Estimated by a model fitted to DFT

According to ML-r2SCAN meta-GGA, diffusion of interstitial As in bixbyite scandium oxide (1- charge state) has a migration barrier of 1.21 eV.
According to ML-predicted r2SCAN meta-GGA, diffusion of interstitial Pd in β-gallium oxide (1+ charge state) has a migration barrier of 0.28 eV.
According to ML-HSE06 hybrid DFT, the Lu–vacancy pair moving on the Ga sublattice in wurtzite gallium nitride (3- charge state) has a migration barrier of 2.5 eV.
According to surrogate r2SCAN meta-GGA, the P–vacancy pair moving on the N sublattice in rock-salt titanium nitride has a migration barrier of 3.82 eV.
According to ML-predicted r2SCAN meta-GGA, diffusion of interstitial Ta in corundum alumina (neutral charge state) has a migration barrier of 2.19 eV.
According to ML-estimated r2SCAN meta-GGA, Mo migration by the interstitial mechanism in ZnS in F-43m (zinc-blende, charge 0) has a migration barrier of 1.05 eV.
According to ML-HSE06 hybrid DFT, diffusion of interstitial Ti in zircon-type hafnium silicate (3+ charge state) has a migration barrier of 0.66 eV.
At the surrogate HSE06 hybrid DFT level, the Mo–vacancy pair moving on the Al sublattice in wurtzite aluminum nitride (neutral charge state) shows a migration barrier of 3.17 eV.
According to estimated r2SCAN meta-GGA, diffusion of interstitial Nb in monoclinic zirconia (2+ charge state) has a migration barrier of 2.6 eV.
At the estimated HSE06 hybrid DFT level, Hf migration by the vacancy mechanism in SiC in F-43m (3C, on C's site, paired with a vacancy of C, charge 0) shows a migration barrier of 5.52 eV.
At the ML-HSE06 hybrid DFT level, Cr migration by the vacancy mechanism in Ge in Fd-3m (diamond-cubic, on Ge's site, paired with a vacancy of Ge, charge -2) shows a migration barrier of 1.25 eV.
At the ML-predicted r2SCAN meta-GGA level, Cr migration by the interstitial mechanism in BN in F-43m (zinc-blende, charge 0) shows a migration barrier of 1.89 eV.
According to ML-predicted r2SCAN meta-GGA, diffusion of interstitial P in bulk 2H-molybdenum disulfide (3+ charge state) has a migration barrier of 1.42 eV.
According to estimated r2SCAN meta-GGA, diffusion of interstitial Cl in garnet YAG (3+ charge state) has a migration barrier of 1.63 eV.
At the ML-r2SCAN meta-GGA level, the N–vacancy pair moving on the Te sublattice in zinc-blende cadmium telluride (1+ charge state) shows a migration barrier of 1.45 eV.
According to ML-r2SCAN meta-GGA, the Te–vacancy pair moving on the O sublattice in hexagonal lanthanum oxide (neutral charge state) has a migration barrier of 3.07 eV.
According to ML-predicted r2SCAN meta-GGA, diffusion of interstitial S in fluorite-type calcium fluoride (2+ charge state) has a migration barrier of 1.35 eV.
According to surrogate r2SCAN meta-GGA, diffusion of interstitial Be in rhombohedral lanthanum aluminate (2+ charge state) has a migration barrier of 1.3 eV.
At the ML-estimated r2SCAN meta-GGA level, diffusion of interstitial Ga in bixbyite yttrium oxide (1- charge state) shows a migration barrier of 1.07 eV.
According to surrogate HSE06 hybrid DFT, diffusion of interstitial Au in ordered ferroelectric HZO (2+ charge state) has a migration barrier of 2.07 eV.
At the ML-predicted r2SCAN meta-GGA level, S migration by the interstitial mechanism in GaSb in F-43m (zinc-blende, charge 0) shows a migration barrier of 0.85 eV.
According to ML-predicted r2SCAN meta-GGA, diffusion of interstitial Si in zinc-blende gallium phosphide (4+ charge state) has a migration barrier of 2.17 eV.
At the ML-r2SCAN meta-GGA level, diffusion of interstitial La in rhombohedral lithium tantalate (3+ charge state) shows a migration barrier of 3.28 eV.
At the estimated r2SCAN meta-GGA level, diffusion of interstitial Sr in orthorhombic disilicon dinitride oxide (2+ charge state) shows a migration barrier of 1.13 eV.